A fitted model's guesses for materials that may not exist (not calculations).

We ran ML-r2SCAN+rVV10 on a-Ge62Te16Se22 (at.%) (remark: a learned potential made the glass) and found that its density is 5.14 g/cm³. We ran ML-r2SCAN+rVV10 on a-SiO2–Y2O3–B2O3 (83 mol% SiO2, 8.8 mol% Y2O3, 8.2 mol% B2O3) (remark: a learned potential made the glass) and found that its density is 2.66 g/cm³. When amorphous Si76Sb24 oxide is calculated with ML-r2SCAN+rVV10 (remark: a learned potential made the glass), the density is 3.03 g/cm³. When amorphous Al oxynitride with 42% N is calculated with ML-r2SCAN+rVV10 (remark: a learned potential made the glass), the density is 3.08 g/cm³.